Surrogate-model predictions

| Compound | Method | Remark | Work of separation W_sep [J/m^2] |
|---|---|---|---|
| KSnAs (10-10) grown on CuInTe2 (001) | estimated r²SCAN+rVV10 | - | 0.78 |
| Ta2C (01-11) grown on SrPd2 (100) | estimated r²SCAN+rVV10 | - | 2.86 |
| Tm (0001) grown on NdPt2 (111) | estimated r²SCAN+rVV10 | - | 3.47 |
| Pt2Si (101) grown on WSi2 (110) | estimated r²SCAN+rVV10 | - | 3.52 |
| C-type Pr2O3 (110) grown on cubic CdS (110) | estimated r²SCAN+rVV10 | - | 1.19 |
| CaS (100) grown on Ca2Ge (001) | estimated r²SCAN+rVV10 | - | 0.75 |
| R-3m Ba2NF(0001) on P42/mnm SnO2(100) | estimated r²SCAN+rVV10 | - | 1.29 |
| HfH2 (101) grown on VN (100) | estimated r²SCAN+rVV10 | - | 2.52 |
| RuP2 (010) grown on tetragonal GeO2 (101) | estimated r²SCAN+rVV10 | - | 1.98 |
| ZnSiO3 (100) grown on BeO (0001)A | estimated r²SCAN+rVV10 | - | 1.74 |
| hexagonal NbN (10-12) grown on NbB (111) | estimated r²SCAN+rVV10 | - | 4.16 |
| TmIn3 (100) grown on Be2C (111) | estimated r²SCAN+rVV10 | this method failed a lab check: work of separation | 1.08 |
| LaH2 (110) grown on Li2Te (110) | estimated r²SCAN+rVV10 | this method failed a lab check: work of separation | 0.77 |
| Fm-3m Rh(100) on I41/a CaZnF4(001) | estimated r²SCAN+rVV10 | this method failed a lab check: work of separation | 0.67 |
| HfRu (100) grown on Ta (100) | estimated r²SCAN+rVV10 | - | 6.8 |
| Ni3Sn4 (001) grown on GaAs (100) | estimated r²SCAN+rVV10 | this method failed a lab check: work of separation | 1.26 |